Surrogate-model predictions

* tetragonal AgLaOS(001)/orthorhombic BaPbO3(100): ML-estimated r2SCAN+rVV10 work of separation 1.03 J/m²
* cubic CoGa(111)/orthorhombic LaYO3(100): ML-estimated r2SCAN+rVV10 (remark: this method failed a lab check: work of separation) work of separation 1.87 J/m²
* hexagonal WSe2(0001)/tetragonal InGaAs2(100) [zincblende (110)]: ML-estimated r2SCAN+rVV10 work of separation 0.3 J/m²
* cubic C(100)/tetragonal XeIF7(001): ML-estimated r2SCAN+rVV10 work of separation 0.91 J/m²
* tetragonal NbAs(001)/cubic PbSe(110): ML-estimated r2SCAN+rVV10 (remark: this method failed a lab check: work of separation) work of separation 2.21 J/m²
* cubic Cu3Au(110)/β-W(110): ML-estimated r2SCAN+rVV10 work of separation 4.72 J/m²
* Al(111) on RuB2(110) (ruthenium diboride structure): ML-estimated r2SCAN+rVV10 (remark: this method has passed no lab check, and failed one on pairs that react) work of separation 2.83 J/m²
* Cmcm Nb2B3(010) on Pm-3m MgPd(110): ML-estimated r2SCAN+rVV10 work of separation 2.93 J/m²
* Nb(110) on a N-terminated tungsten carbide-type TaN(10−12) substrate: ML-estimated r2SCAN+rVV10 (remark: this method has passed no lab check, and failed one on pairs that react) work of separation 3.85 J/m²
* tetragonal MoSi2(001)/tetragonal Zr9S2(001): ML-estimated r2SCAN+rVV10 work of separation 4.21 J/m²
* P4/mmm CoPt(100) on P-43m Cu3TaSe4(110): ML-estimated r2SCAN+rVV10 (remark: this method failed a lab check: work of separation) work of separation 1.73 J/m²
* L10 MnPt(101)/hexagonal La10Si8O3(10-10): ML-estimated r2SCAN+rVV10 work of separation 2.48 J/m²
* cubic LiCl(100)/HfO2(001) (Pbca): ML-estimated r2SCAN+rVV10 work of separation 0.85 J/m²
* I-42d SiO2(110) on P2/c LuTaO4(010): ML-estimated r2SCAN+rVV10 work of separation 2.2 J/m²
* Pb(001) on a LaOCl(001) substrate: ML-estimated r2SCAN+rVV10 (remark: this method failed a lab check: a work of adhesion's change between two substrates) work of separation 0.28 J/m²
* cubic SrTiO3(110)/orthorhombic PtO2(010): ML-estimated r2SCAN+rVV10 work of separation 2.08 J/m²